These calculated values have been blurred a little, so none is exact

HfSiO4 (space group I41/amd), Al on Si's site next to F on O's site by approximate HSE06 (remark: Al_Si–F_O(-2) has rearranged away from the named sites; the host may rearrange around Al_Si–F_O(-2); the host may rearrange around F_O(-1)) -> binding energy (positive if they attract) (Al_Si(-1) + F_O(-1) → Al_Si–F_O(-2)) -1.01 eV
wurtzite AlN (space group P63mc), Ga on Al's site next to Si on Al's site by approximate HSE06 -> binding energy (positive if they attract) (Ga_Al(0) + Si_Al(-1) → Ga_Al–Si_Al(-1)) 0.29 eV
molybdenite (moly disulfide) (space group P6₃/mmc), Hᵢ-V_Mo complex by approximate HSE06 -> binding energy (positive if they attract) (v_Mo(-1) + H_i(+1) → v_Mo–H_i(0)) 1.51 eV
gallium monophosphide (GaP), V_Ga-Zn_Ga complex by approximate HSE06 (remark: Zn_Ga–v_Ga can rearrange into a lower defect; v_Ga can rearrange into a lower defect) -> binding energy (positive if they attract) (Zn_Ga(-1) + v_Ga(-3) → Zn_Ga–v_Ga(-4)) -0.68 eV
bixbyite diindium trioxide (space group Ia3̄), Oᵢ-Hf_In complex by approximate HSE06 -> binding energy (positive if they attract) (Hf_In(+1) + O_i(+1) → Hf_In–O_i(+2)) 0.01 eV
A-lanthanum sesquioxide, Hᵢ-V_O complex by approximate HSE06 -> binding energy (positive if they attract) (v_O(+2) + H_i(+1) → v_O–H_i(+3)) -0.12 eV
β-gallium sesquioxide (space group C2/m), V_Ga-S_O complex by approximate HSE06 (remark: S_O–v_Ga can rearrange into a lower defect; v_Ga can rearrange into a lower defect) -> binding energy (positive if they attract) (S_O(0) + v_Ga(0) → S_O–v_Ga(0)) 4 eV
alpha-aluminum(III) oxide, Zn_Al-La_Al complex by approximate HSE06 -> binding energy (positive if they attract) (La_Al(+1) + Zn_Al(0) → La_Al–Zn_Al(+1)) 0.34 eV
monoclinic indium gallium zinc oxide (InGaZnO₄) (space group P2/m), V_Zn-Al_Ga complex, ordered alloy by approximate HSE06 (remark: Al_Ga–v_Zn can rearrange into a lower defect) -> binding energy (positive if they attract) (Al_Ga(0) + v_Zn(-2) → Al_Ga–v_Zn(-2)) -0.1 eV
4H-SiC (space group P63mc), P on C's site next to a vacancy of C by approximate HSE06 -> binding energy (positive if they attract) (P_C(+1) + v_C(+2) → P_C–v_C(+3)) -0.68 eV
monoclinic hafnium(IV) oxide, Y_Hf-Lu_Hf complex by approximate HSE06 (remark: the host may rearrange around Lu_Hf–Y_Hf(+2); the host may rearrange around Y_Hf(+1)) -> binding energy (positive if they attract) (Lu_Hf(+1) + Y_Hf(+1) → Lu_Hf–Y_Hf(+2)) 1.21 eV
elemental silicon (Si), Sn_Si-Au_Si complex by approximate HSE06 -> binding energy (positive if they attract) (Au_Si(-1) + Sn_Si(0) → Au_Si–Sn_Si(-1)) -0.01 eV
alpha-quartz SiO2 (space group P3221), C on Si's site next to Hf on Si's site by approximate HSE06 (remark: C_Si–Hf_Si(-2) can rearrange into a lower defect; C_Si–Hf_Si(-2) has rearranged away from the named sites; the host may rearrange around C_Si–Hf_Si(-2); C_Si–Hf_Si can rearrange into a lower defect; some electrons of C_Si(-2) may be the host's own; the host may rearrange around C_Si(-2)) -> binding energy (positive if they attract) (C_Si(-2) + Hf_Si(0) → C_Si–Hf_Si(-2)) 2.81 eV
rutile titanium(IV) oxide (space group P4₂/mnm), V_O-Nb_Ti complex by approximate HSE06 (remark: sensitive to the host's soft mode) -> binding energy (positive if they attract) (Nb_Ti(0) + v_O(0) → Nb_Ti–v_O(0)) -0.04 eV
cubic diamond (carbon), S_C-Al_C complex by approximate HSE06 -> binding energy (positive if they attract) (Al_C(-1) + S_C(+1) → Al_C–S_C(0)) 1.3 eV
cubic scandium sesquioxide, V_Sc-N_O complex by approximate HSE06 -> binding energy (positive if they attract) (N_O(-1) + v_Sc(-3) → N_O–v_Sc(-4)) -1.49 eV
monoclinic hafnium zirconate (HfZrO₄) (space group Pc), Ti_Hf-C_O complex, ordered alloy by approximate HSE06 (remark: some electrons of C_O–Ti_Hf(-3) may be the host's own) -> binding energy (positive if they attract) (C_O(-2) + Ti_Hf(-1) → C_O–Ti_Hf(-3)) -0.52 eV
gallium mononitride (GaN), Fᵢ-Sc_Ga complex by approximate HSE06 (remark: Sc_Ga–F_i(+1) can rearrange into a lower defect; Sc_Ga–F_i can rearrange into a lower defect; the host may rearrange around Sc_Ga–F_i(+1); F_i can rearrange into a lower defect) -> binding energy (positive if they attract) (Sc_Ga(0) + F_i(+1) → Sc_Ga–F_i(+1)) 0.67 eV
zinc monoxide (ZnO), Na_Zn-Ga_Zn complex by approximate HSE06 (remark: a level of Na_Zn may be missing) -> binding energy (positive if they attract) (Ga_Zn(+1) + Na_Zn(-1) → Ga_Zn–Na_Zn(0)) 0.78 eV
fluorite calcium difluoride, V_F-O_F complex by approximate HSE06 (remark: the host may rearrange around O_F–v_F(+2); the host may rearrange around O_F(+2)) -> binding energy (positive if they attract) (Fermi level at the host's own trapped hole's level) -0.48 eV
monoclinic zirconium(IV) oxide, Ti_Zr-Mg_Zr complex by approximate HSE06 -> binding energy (positive if they attract) (Mg_Zr(0) + Ti_Zr(0) → Mg_Zr–Ti_Zr(0)) -0.08 eV
2H-tungsten(IV) selenide, V_W-Ta_W complex by approximate HSE06 -> binding energy (positive if they attract) (Fermi level at mid-gap) -0.05 eV
zinc-blende SiGe (space group F-43m), Sn on Ge's site next to interstitial H, an ordered alloy by approximate HSE06 (remark: Sn_Ge–H_i(+1) can rearrange into a lower defect; Sn_Ge(0) can rearrange into a lower defect) -> binding energy (positive if they attract) (Fermi level at the valence band's top) 0.12 eV
Si2N2O (space group Cmc21), N on O's site next to a vacancy of O by approximate HSE06 -> binding energy (positive if they attract) (N_O(0) + v_O(+2) → N_O–v_O(+2)) -0.1 eV
zinc telluride (ZnTe), V_Te-V_Te complex by approximate HSE06 (remark: v_Te–v_Te can rearrange into a lower defect; v_Te can rearrange into a lower defect) -> binding energy (positive if they attract) (v_Te(+2) + v_Te(+2) → v_Te–v_Te(+4)) -1.18 eV
zinc-blende GaAs (space group F-43m), Si on Ga's site next to Si on Ga's site by approximate HSE06 -> binding energy (positive if they attract) (between neutral defects) -0.79 eV
rutile SnO2 (space group P42/mnm), Sb on Sn's site next to interstitial H by approximate HSE06 -> binding energy (positive if they attract) (between neutral defects) -0.6 eV